Estimated by a model fitted to DFT

ML-r2SCAN gives vacancy-mediated Ba diffusion in TiSi2 (Fddd) (C54, on Ti's site, paired with a vacancy of Ti) a migration enthalpy of 3.78 eV.
surrogate HSE06 gives Sc on Ga's site next to Zn on Ga's site in zinc-blende GaAs a charge-neutral pair binding energy of 0.01 eV.
estimated HSE06 predicts that Hf on Zn's site next to Zn on O's site in wurtzite ZnO has a E_B (neutral) of 0.68 eV.
ML-predicted HSE06 gives Al on In's site next to interstitial N in bixbyite In2O3 (Ia-3) a neutral binding energy of 0.55 eV.